## GaAlZnO$_4$ (space group #15)
ML-r²SCAN+U and HSE06 results
optical permittivity ε$_{opt}$: 3.39

## NdLaO$_3$ (space group #11), lithium replacing neodymium, optimal growth conditions for forming the defect
ML-r²SCAN with HSE06 band edges results
remark: further charges may be stable
formation energy with the Fermi level at midgap: 1.35 eV

## NdTlSe$_2$ (space group #166)
ML-r²SCAN+rVV10 results
remark: without LO-TO splitting
highest optical phonon frequency at Γ: 163 cm⁻¹

## Y2CeSiON4 (space group Fmm2), (111) surface
ML-DFT (r2SCAN) results
E$_{surf}$: 1.54 J/m2

## single-layer GeSe in contact with RuAl (110)
ML-r²SCAN+rVV10 with HSE06 band edges results
remark: this method failed a lab check
electron Schottky barrier: 0.87 eV

## Mn$_8$Ti$_{18}$Mg$_3$N$_{26}$ (space group #123)
ML-DFT (r2SCAN) results
estimated bandgap: 0.00 eV

## SiGe (100)–Zn interface
ML-DFT (r2SCAN) results
interfacial energy: 0.78 J/m2

## Ag2In2Te3S (space group Pbcn)
ML-G0W0 with spin-orbit coupling results
estimated bandgap: 1.08 eV

## Rb2BaFeCrO8 (space group R3m)
ML-r²SCAN+U results
conduction-band effective mass: 16.0 m_0

## AlGaN (Al fraction 0.1875)/MgZnO (Mg fraction 0.125) heterojunction (substrate: ZnO(10$\bar{1}$0))
ML-HSE06+SOC results
remark: this method failed a lab check
valence band discontinuity ΔE$_v$ (positive if higher in Al$_{0.1875}$Ga$_{0.8125}$N): 0.00 eV

## Zn$_4$CuIr$_3$(314) (space group #139)
an ML model of the study of adsorption in HSE06 (starting from r²SCAN's structures) results
HSE06 ΔE$_{ads}$(F): -0.17 eV

## P-3m1 AgScSe2(10-12) on P-4m2 Ga2AsP(001) [zincblende (100)]
ML-r²SCAN+rVV10 with HSE06 band edges results
valence band discontinuity ΔE$_v$ (positive if higher in AgScSe$_2$): -0.24 eV

## tetragonal TaO$_2$ (100)/fluorite-type HgF$_2$ (100) contact
ML-r²SCAN+rVV10 with HSE06 band edges results
remark: this method failed a lab check
electron Schottky barrier: -0.03 eV

## Pa$_3$NaO$_8$(111) (space group #14), from the bulk band edges
ML-DFT (r2SCAN) results
ionization potential: 6.70 eV

## Ca$_2$SrO$_3$ (space group #164), nitrogen replacing oxygen
ML-r²SCAN with HSE06 band edges results
remark: further charges may be stable
(+1/0) level relative to the valence band maximum: 1.15 eV

## Nb4GaS4 (space group I4/mcm), (100) surface
ML-DFT (r2SCAN) results
E$_{vac}$ − E$_F$: 5.34 eV

## As$_{16}$Ge$_{12}$Se$_{46}$Ta$_{26}$ glass
ML-r²SCAN+rVV10 results
remark: a learned potential made the glass
formation energy per atom: -0.51 eV atom⁻¹

## SrCr2O4 (space group Fd-3m), (100) surface
ML-r²SCAN+U results
E$_{surf}$: 1.15 J/m2

## BiInSr$_2$As (space group #11)
ML-DFT (r2SCAN) results
room-temperature resistivity: 96 uOhm cm

## CuCo2Se3 (space group Pnma)
ML-r²SCAN+rVV10 results
formation energy per atom: -0.22 eV atom⁻¹

## Pt$_4$Ni$_{12}$Cu$_{15}$S$_5$ (space group #139)
ML-DFT (r2SCAN) results
compression modulus: 150 GPa

## BiF3-type PrH$_3$
ML-DFT (r2SCAN) results
formation energy per atom: -0.59 eV atom⁻¹

## GaZnZr$_2$ (space group #11)
ML-DFT (r2SCAN) results
formation energy per atom: -0.50 eV atom⁻¹

## Be$_6$N$_5$ (space group #123)
ML-DFT (r2SCAN) results
G-modulus: 131 GPa

## Hf$_5$BSe$_4$ (space group #87)
ML-DFT (r2SCAN) results
mean linear CTE at room temperature: 9.3 ppm/°C

## Ga$_{17}$S$_8$Se$_{61}$Si$_{14}$ glass
ML-r²SCAN+D3 results
remark: a learned potential made the glass
formation energy per atom: -0.43 eV atom⁻¹

## Al11Ga3Cu4F30 (space group I-4)
ML-hybrid DFT (HSE06) results
optical permittivity ε$_{opt}$: 2.52

## GeO$_2$(20$\bar{1}$) (space group #15)
ML-r²SCAN+rVV10 results
ionization potential: 8.48 eV

## CaB$_3$O$_7$H$_3$ (space group #195)
ML-hybrid DFT (HSE06) results
estimated bandgap: 7.79 eV

## β-Al$_{0.5}$In$_{0.5}$GaO$_3$/β-Ga$_2$O$_3$ heterojunction (substrate: β-Ga$_2$O$_3$($\bar{2}$01))
an ML model of a dielectric-dependent hybrid+SOC results
remark: this method failed a lab check
valence band discontinuity ΔE$_v$ (positive if higher in β-Al$_{0.5}$In$_{0.5}$GaO$_3$): 0.40 eV

## GaPtRh$_4$ (space group #65)
ML-DFT (r2SCAN) results
formation energy per atom: -0.23 eV atom⁻¹

## GaCuNiF$_6$(0001) (space group #149), from the bulk band edges
ML-r²SCAN+U results
ionization potential: 5.10 eV